Estimates for ideal, clean interfaces

- P42/nmc Nb4O5(100) on P-421m BaS3(001): ML-r2SCAN+rVV10 (remark: this method failed a lab check: work of separation) work of separation 2.9 J/m²
- P4/mmm FePt(101) on I-42d CuAlTe2(110): ML-r2SCAN+rVV10 (remark: this method failed a lab check: work of separation) work of separation 1.5 J/m²
- film of AgScSe2(10-14) on K2Se3(010): ML-r2SCAN+rVV10 work of separation 0.8 J/m²
- film of ErMg(110) on TaC(100): ML-r2SCAN+rVV10 work of separation 2.7 J/m²
- film of Zr2Se(110) on InP(110): ML-r2SCAN+rVV10 (remark: this method failed a lab check: work of separation) work of separation 2.3 J/m²
- I4/mcm Mo5Si3(101) on R-3 MgTiO3(01-12): ML-r2SCAN+rVV10 (remark: this method failed a lab check: work of separation) work of separation 2.1 J/m²
- film of WN(0001) on monoclinic BiVO4(110): ML-r2SCAN+rVV10 (remark: this method failed a lab check: work of separation) work of separation 2.3 J/m²
- film of HfSiS(001) on Pd16S7(110): ML-r2SCAN+rVV10 work of separation 1.4 J/m²
- film of VB(010) on YB2(10-11): ML-r2SCAN+rVV10 work of separation 3.9 J/m²
- film of δ-NbN(100) on CdAs2O6(10-10): ML-r2SCAN+rVV10 (remark: this method failed a lab check: work of separation) work of separation 3.2 J/m²
- film of LiGa(100) on ZnIn2Te4(001): ML-r2SCAN+rVV10 (remark: this method failed a lab check: work of separation) work of separation 1.2 J/m²
- film of Ir3Si4(100) on NbGa3(101): ML-r2SCAN+rVV10 work of separation 3.2 J/m²
- P4/mmm Sr2Nb5O9(001) on Pm-3m CoAl(110): ML-r2SCAN+rVV10 work of separation 2 J/m²
- Cmcm ZrGe2(010) on Fd-3m NdPt2(110): ML-r2SCAN+rVV10 work of separation 3.3 J/m²
- MgSiN2(100) (β-NaFeO2 structure) with a Li(110) overlayer: ML-r2SCAN+rVV10 (remark: this method failed its lab check) work of separation 1.7 J/m²
- Nb-terminated Nb2AlC(0001) (211 MAX structure) with a Cu(111) overlayer: ML-r2SCAN+rVV10 (remark: this method has passed no lab check, and failed one on pairs that react) work of separation 4.3 J/m²
- TiSi-terminated Ti5Si3(10−11) (Mn5Si3 structure) with a Pb(001) overlayer: ML-r2SCAN+rVV10 (remark: this method has passed no lab check, and failed one on pairs that react) work of separation 1.7 J/m²
- film of Ta3N5(110) on CaSb2O6(10-12): ML-r2SCAN+rVV10 work of separation 1.4 J/m²
- film of NbO(110) on CaIn2P2(10-10): ML-r2SCAN+rVV10 (remark: this method failed a lab check: work of separation) work of separation 1.1 J/m²
- Fm-3m InTe(111) on Cmc21 Bi2SiO5(100): ML-r2SCAN+rVV10 (remark: this method failed a lab check: work of separation) work of separation 0.9 J/m²
- film of Bi(0001) on TiRu(110): ML-r2SCAN+rVV10 work of separation 1.8 J/m²
- film of ZrN(100) on CrSBr(001): ML-r2SCAN+rVV10 (remark: this method failed a lab check: work of separation) work of separation 0.6 J/m²
- P-3m1 CaMg2As2(0001) on P-3m1 BaMg2As2(0001): ML-r2SCAN+rVV10 work of separation 1.6 J/m²
- film of Cu(100) on Mo3Te4(10-11): ML-r2SCAN+rVV10 work of separation 1.6 J/m²